Every entry in this file is a machine-learned estimate of what the listed functional would return, not a calculated or measured result. Some random noise has been added.

The value we adopt for the ML-HSE06 pair binding energy (neutral charge states, negative if unbound) of the nearest-neighbour configuration of an extra Al atom between lattice sites and substitutional C on the Ge site in SiGe, ordered as zinc blende (the real alloy is random) is 0.76 eV.
[ML-HSE06] The cumulative binding energy for a vacancy whose nearest neighbours include one Sb and two Bi in Si (Fd-3m) (remark: all defects neutral) is 5.2 eV.
For the total cluster binding energy for a dopant-vacancy complex of composition Al2BiV in germanium (remark: all defects neutral), the ML-HSE06 value is about 2.97 eV.
[ML-HSE06] The association energy (energy released on pairing, with all species neutral) for a substitutional Ba atom and the Ta interstitial in adjacent positions in the silicon lattice is about 2.78 eV.
Q: What is the ML-HSE06 pair dissociation energy (energy needed to split the neutral pair into isolated neutral defects) for the Mn_i defect with an interstitial Ag atom as its nearest neighbour in SiGe (F-43m)? A: 0.43 eV.
With ML-HSE06, the neutral complex binding energy for N at a site normally held by Ge next to a single F atom replacing Si in SiGe, ordered as zinc blende (the real alloy is random) is 2.57 eV.
Based on ML-HSE06, the total binding energy (neutral cluster relative to all its separate neutral parts, positive if bound) for the dopant-decorated vacancy BiSe3V in silicon is estimated at 9.6 eV.
Applied to SiGe, ordered as zinc blende (the real alloy is random) with Na substituting for Si sitting right next to Au at a site normally held by Si (remark: all defects neutral), ML-HSE06 gives the binding energy as about 0.8 eV.
If you need the pair binding energy for the nearest-neighbour pair of Li on the Ge sublattice and a single La atom replacing Ge in SiGe (remark: all defects neutral), ML-HSE06 gives 1.7 eV.
Checked the ML-HSE06 total neutral-cluster binding energy for a dopant-vacancy complex of composition Ge3AlV in Si and got 2.75 eV.
At the ML-HSE06 level, the pair binding energy for the Co_i defect next to the Ta_Si substitutional defect in SiGe (remark: all defects neutral) is about 1.8 eV.
According to ML-HSE06, the pairwise binding energy for the nearest-neighbour pair of As on the Si sublattice and Sr on a host lattice site in silicon (remark: all defects neutral) equals about 2.0 eV.
As for a complex of C occupying one Ge site and interstitial Ag at nearest-neighbour separation in Ge (Fd-3m) (remark: all defects neutral), the pairwise binding energy with ML-HSE06 comes out at about 0.0 eV.
For the neutral-interstitial binding energy for the vacancy-centred Se3V cluster in germanium after capturing one N atom in an interstitial position, the ML-HSE06 value is 1.6 eV.
For the incremental interstitial binding energy of a dopant-vacancy complex of composition Te4V in Si (Fd-3m) after capturing one B atom in an interstitial position (remark: all defects neutral), ML-HSE06 yields 0.9 eV.
For a vacancy with one P and two In on neighbouring lattice sites in Ge, the overall cluster binding energy (all species neutral, positive when more stable than the fully separated parts) at the ML-HSE06 level of theory is 3.5 eV.
